Machine-learning estimates, not calculations

InGaZnO4 in P2/m, complex of the W-on-Ga substitution and the As_O substitutional defect at nearest-neighbour separation, an ordered alloy by estimated HSE06 (remark: shallow levels aren't counted) → transition level above valence band (+5/+4) 0.51 eV